{"compound": "cubic Rb2SnCl6(110) deposited on hexagonal MoTe2(0001)", "method": "ML-r2SCAN+rVV10", "shortest distance across [Å]": 3.66}